These calculated values have been blurred a little, so none is exact.

Note on Va$_{O}$-mediated N$_{O}$ diffusion in polar orthorhombic HfO$_2$ (q = -1) (remark: The program warned of excitonic_instability at the lowest form or on the highest hop, so an electronic state may not be the lowest; At the highest saddle the closed shell isn't the lowest electronic state; If the spin changes on the way, to 2 unpaired electrons, the barrier in HSE06 could be as low as 3.03 eV): upper bound on the migration barrier in the (0 1 0) plane with approximate DFT (r2SCAN) is 2.79 eV.
System: Sn diffusing interstitially in α-quartz GeO$_2$ (q = +2); functional: approximate DFT (r2SCAN); 3D migration energy E$_m$ (upper bound): about 1.45 eV.
Q: What is the approximate DFT (r2SCAN) 3D migration energy E$_m$ (upper bound) for La migration by the interstitial mechanism in Al2O3 (C2/m, θ-phase, charge +3)? A: about 3.1 eV.
Applied to Sb diffusing interstitially in ordered crystalline InGaZnO$_4$ (q = +5) (remark: In r2SCAN a form with the displaced host atom further from the guest, or the host further rearranged, lies up to 0.8 eV below the lowest compact form; The lowest form's or the saddle's largest moves, in the smaller cell and then in HSE06, add up to over 0.8 Å, so HSE06's value is less sure), approximate DFT (r2SCAN) gives the upper bound on the migration barrier in the (0 0 1) plane as 2.84 eV.
Approximate DFT (r2SCAN) | Va$_{Al}$-mediated Ga$_{Al}$ diffusion in θ-Al$_2$O$_3$ (q = -3) | upper bound on the migration barrier in the (1 0 0) plane | about 2.35 eV
According to approximate DFT (r2SCAN), the upper bound on the migration barrier in the (0 1 0) plane for Cr migration by the interstitial mechanism in HfZrO4 (Pc, ordered ferroelectric, charge 0, unpaired electrons: 2) (remark: If the spin changes on the way, to 4 unpaired electrons, the barrier in r2SCAN could be as low as 1.94 eV; If the spin changes on the way, to 4 unpaired electrons, the barrier in HSE06 could be as low as 1.79 eV) equals about 2.57 eV.
Evaluating the 3D migration energy E$_m$ (upper bound) for Au migration by the interstitial mechanism in SnO2 (P42/mnm, rutile, charge +3) with approximate DFT (r2SCAN) gives 1.3 eV.
Result for Ni diffusing interstitially in θ-Al$_2$O$_3$ (q = +2, unpaired electrons: 2), approximate DFT (r2SCAN) level, upper bound on the migration barrier in the (2 0 $\bar{1}$) plane: 1.4 eV.
In the approximate DFT (r2SCAN) description of Va$_{Y}$-mediated Mg$_{Y}$ diffusion in rhombohedral YOF (q = -4) (remark: 1 of the search's elastic bands or relaxations gave no result, which could hide a lower path; The guest and the vacancy have formal charges of one sign, so they may repel, and be kept together only by the definition), the 3D migration energy E$_m$ (upper bound) is 3.7 eV.
Turning to Zr diffusing interstitially in orthorhombic YF$_3$ (q = +2, unpaired electrons: 2) (remark: If the spin changes on the way, to 0 unpaired electrons, the barrier in r2SCAN could be as low as 1.15 eV, or lower if opposite spins part; If the spin changes on the way, to 0 unpaired electrons, the barrier in HSE06 could be as low as 1.09 eV, or lower if opposite spins part), the approximate DFT (r2SCAN) 3D migration energy E$_m$ (upper bound) amounts to about 1.95 eV.
For Si diffusing interstitially in ordered crystalline InGaZnO$_4$ (q = +4) (remark: In r2SCAN a form with the displaced host atom further from the guest, or the host further rearranged, lies up to 0.4 eV below the lowest compact form), approximate DFT (r2SCAN) gives the upper bound on the migration barrier in the (0 0 1) plane as 2.37 eV.
